These calculated values have been blurred a little, so none is exact

Q: What does approximate HSE06 give for an O interstitial in monoclinic HfO2 [P21/c]?
A: The transition level above valence band (0/-2) is 2.56 eV.